Learned estimates of DFT results for known or invented materials:

ML-PBEsol run on monoclinic IrPdTh₂ (No. 11) finished: electrical resistivity at 300 K = 15.2 uOhm cm
ML-r2SCAN+rVV10 run on tetragonal Ag₄Ba₂Sb₃Si (No. 115) finished: estimated VBM–CBM gap = 0.00 eV
ML-r2SCAN run on triclinic Ca₇O₄ (No. 2), (012̄)-oriented surface finished: surface formation energy = 0.57 J/m²
ML-r2SCAN run on largely disordered Ti₃Pt in contact with amorphous HfSiO₄ (remark: a learned potential made the glass; this method failed a lab check) finished: eWF = 3.98 eV